Machine-learning estimates, not calculations

* CaAg (111)/In (101) interface: ML-predicted r2SCAN+rVV10 interface separation energy 1.5 J m-2